| formula | space group | functional | estimated band gap [eV] |
|---|---|---|---|
| orthorhombic BiY2Te4 | Cmcm, orthorhombic | ML-HSE | 0.0 |
| K2Mn5Sn2F20 | Fm-3m | ML-HSE | 4.1 |
| La2CS | C2/m | ML-HSE | 0.0 |
| BO | R-3 | ML-HSE | 4.7 |
| trigonal NiAlNOBr6 | P3, trigonal | ML-HSE06+D3 | 2.9 |
| orthorhombic Sr2PdAs3 | Fmmm, orthorhombic | ML-HSE | 0.0 |
| monoclinic Zr2GaGe | P21, monoclinic | ML-HSE | 0.0 |
| tetragonal Ac2CdBr8 | P4/nmm, tetragonal | ML-HSE | 3.7 |
| rhombohedral Ba3Ga2(HPO3)6 | R-3, rhombohedral | ML-HSE | 7.2 |
| tetragonal Eu2NaInAs2H2 | P-4m2, tetragonal | ML-HSE | 1.0 |
| monoclinic CuGa2Br8 | P21/c, monoclinic | ML-HSE | 2.1 |
| tetragonal Rb2MnTl7Fe2I10Cl6 | I4/mmm, tetragonal | ML-HSE | 1.7 |
| La4PtN2Te2 | C2/m | ML-HSE | 1.2 |
| hexagonal YScH2F4 | P-6m2, hexagonal | ML-HSE | 5.4 |
| MgSn2WN4 | P63/mmc | ML-HSE | 0.1 |
| triclinic Sr16Zr7TeO32 | P1, triclinic | ML-PBE0 | 4.5 |
| rhombohedral K4PaNp3S8 | R-3m, rhombohedral | ML-HSE | 0.0 |
| trigonal Sr4Ti4HgRu2O13 | P3m1, trigonal | ML-HSE | 0.8 |
| monoclinic Ca8BeO2F14 | Pc, monoclinic | ML-HSE | 6.4 |
| rhombohedral YCuSnSSe2 | R3, rhombohedral | ML-HSE | 1.9 |
| rhombohedral KCo(CO3)2 | R-3, rhombohedral | ML-evGW0 | 4.5 |
| orthorhombic BaSb2 | Aea2, orthorhombic | ML-HSE | 0.0 |
| tetragonal FePdSe2 | P-4m2, tetragonal | ML-HSE | 0.0 |
| monoclinic Y(TeO3)F | C2/c, monoclinic | ML-HSE | 4.8 |
| orthorhombic Na4AgCl5 | Immm, orthorhombic | ML-HSE | 4.3 |
| monoclinic AgPdAs2O7 | C2, monoclinic | ML-HSE | 1.2 |
| monoclinic Mg4CaO5 | C2/m, monoclinic | ML-DD-r2SCANH with spin-orbit coupling | 8.0 |
| monoclinic Mg2Co3O8 | C2/m, monoclinic | ML-GW (G0W0@r2SCAN) | 1.0 |
| batisite (Na2BaTi2Si4O14) | Ima2, orthorhombic | ML-HSE | 5.2 |
| orthorhombic HfTh2Ta9Ga3N22 | Pbam, orthorhombic | ML-HSE | 1.4 |
| tetragonal CaTi4S8 | P4mm, tetragonal | ML-HSE | 0.0 |
| trigonal HfFe2As2 | P-3m1, trigonal | ML-HSE | 0.0 |